Learned estimates of DFT results for possibly hypothetical materials (not first-principles results):

ML-r²SCAN with HSE06 band edges run on InGeO₃ in P-31m, #162, O vacancy (VO) (remark: further charges may be stable) finished: transition level above valence band (+1/0) = 1.32 eV
ML-r²SCAN run on Hf2Zr7Sn2Mo6O40 in P212121, (101) surface finished: surface energy = 0.86 J/m²
ML-r²SCAN+rVV10 run on ZnO-SiO₂-B₂O₃ glass (molar ratio 72:22.2:5.8) (remark: a learned potential made the glass) finished: formation energy = -2.07 eV/atom
ML-r²SCAN+rVV10 run on Bi₂O₃-BaO glass (molar ratio 70.9:29.1) (remark: a learned potential made the glass) finished: density = 7.61 g/cm³